Approximate values: calculated results with some random noise added.

The bulk-to-interface segregation energy ΔE_seg (In0.5Al0.5As bulk reference) obtained with approximate hybrid DFT (HSE06) for O incorporated on As or P sites at the In0.5Al0.5As/InP(001) heterojunction interface (1.43×10¹⁴ per cm²) is about 0.48 eV.
The conduction band lineup (Sr0.5Ca0.5SnO3 measured from Ba0.5Sr0.5TiO3) for Ba0.5Sr0.5TiO3/Sr0.5Ca0.5SnO3 on Ba0.5Sr0.5TiO3(001) (remark: this method failed a lab check: barrier for electrons), according to approximate dielectric-dependent hybrid with spin–orbit coupling, is 0.43 eV.
For migration of the W_Co–V_Co pair in fluorite-type cobalt disilicide, the approximate DFT (r2SCAN) peak energy of the highest guest-atom jump is about 2.04 eV.
For the interface separation energy of Fd-3m NdPt2(100) on P4/nmm ZrSiS(001), approximate r2SCAN+rVV10 yields 1.32 J m⁻².
Result for Co2Si on BP(001) (remark: this method failed a lab check: a barrier's change between two contacts on one III–V crystal; this method failed a lab check: a barrier's change between two nitrides or other such compounds on Si or Ge), approximate r2SCAN with HSE06 band edges level, Schottky barrier to the conduction band: about 1.58 eV.
For reference, the approximate hybrid DFT (HSE06) trap depth Ec − Et (2+/0) for the hydrogen-hydrogen pair (H_i–H_i) in sinoite (disilicon dinitride oxide) is 5.00 eV.
Approximate r2SCAN+rVV10 | monolayer h-BN on Ga(010) | Wad (unrelaxed) | 0.25 J m⁻²
When the germanium-zinc pair (Ge_Al–Zn_Al) in alpha-alumina (#167) is treated with approximate PBE0, the trap level Et − Ev (2+/+) is 0.16 eV.
